Machine-learning estimates, not calculations

Pt (111) on top of Ta-ended TaB2 (0001) (aluminium diboride type) by ML-estimated r²SCAN+rVV10 (remark: this method has passed no lab check, and failed one on pairs that react) -> work of separation 6 J m-2
P3_121 Se (10-10)/Cmce P (010) by ML-estimated r²SCAN+rVV10 -> work of separation 0.3 J m-2